{"compound": "Sc₃In contact to BAs(110)", "method": "ML-r2SCAN with HSE06 band edges", "remark": "this method failed a lab check", "n-type SBH [eV]": 1.36}
{"compound": "Rh2Sn on CdSe(000-1)", "method": "ML-r2SCAN with HSE06 band edges", "remark": "this method failed a lab check", "n-type SBH [eV]": 0.19}